Sr3CaGeO6 [C2/c], (010) surface, from the bulk band edges
functional: ML-r2SCAN meta-GGA
VBM depth below vacuum: 3.61 eV

Ba2CaAs2 [Cmcm], (130) surface, from the bulk band edges
functional: ML-r2SCAN+rVV10
VBM depth below vacuum: 3.01 eV

SrMg2In2N4 (strontium magnesium indium nitride) [Cm], (010) face, from the bulk band edges
functional: ML-r2SCAN meta-GGA
VBM depth below vacuum: 4.45 eV

Ba3Ta2VO9 (barium tantalum vanadium oxide) [P-3m1], (0001) face, from the bulk band edges
functional: ML-HSE06 hybrid DFT
VBM depth below vacuum: 2.71 eV